# Values estimated by a neural network for possibly hypothetical materials (not simulated directly)

formula	space group	functional	ΔH_f [eV atom⁻¹]
Sr3Ca20MgZn19	Pmmn	ML-DFT-r2SCAN	-0.20
Ti3Nb2N4	P-3m1	ML-DFT-r2SCAN	-1.60
La2Cu3Ga5	Ibam	ML-DFT-r2SCAN	-0.56
GeTi23O48	P1	ML-DFT-r2SCAN	-3.26
BaCu2Ga	Pmmn	ML-DFT-r2SCAN	-0.24
LiCrHB2O6	C2/c	ML-r2SCAN+U	-2.23
ordered CaMo0.5W0.5N2	P-6m2	ML-DFT-r2SCAN	-1.03
ordered LaCo2Ga1.5Al0.5	P-4m2	ML-DFT-r2SCAN	-0.32
Zr2VFe3	P6_3/mmc	ML-DFT-PBEsol	-0.25
Ni2PtSn6	R3m	ML-DFT-r2SCAN	-0.23
BaCu2In	Pmmn	ML-DFT-r2SCAN	-0.21
RhYTe4	P21/m	ML-r2SCAN+rVV10	-0.81
ScZr4S8	C2/m	ML-DFT-r2SCAN	-1.91
TaCr2AlB5	Pmm2	ML-DFT-r2SCAN	-0.45
In2PdS4	Pnma	ML-r2SCAN+rVV10	-0.64
LaAgAuSi2	I-4m2	ML-DFT-r2SCAN	-0.61
CoSn3O4	P-3	ML-DFT-r2SCAN	-1.28
VCuBi4	P4/mcc	ML-DFT-r2SCAN	0.12
Al2VZn3Ag3Pt5	P3m1	ML-DFT-r2SCAN	-0.51
Y2B2S3O3	P-4m2	ML-DFT-r2SCAN	-2.37
SnCa2NH8I2Br	P1	ML-optB86b-vdW	-0.78
Er3Ti8Si12Ge2	Cmcm	ML-DFT-r2SCAN	-0.75
CoAu2O5	I-4m2	ML-DFT-r2SCAN	-0.26
NaCl-type CeO	-	ML-r2SCAN+rVV10	-3.10